Machine-learning estimates, not calculations

ML-predicted r²SCAN+rVV10 run on Ni(001) on MoC(10−10) (tungsten carbide structure) (remark: this method has passed no lab check, and failed one on pairs that react) finished: work of separation = 4.93 J/m²
ML-predicted r²SCAN+rVV10 run on Zn(0001) on TiO2-ended SrTiO3(001) (cubic perovskite structure) (remark: this method failed a lab check: a work of adhesion's change between two substrates) finished: work of separation = 0.69 J/m²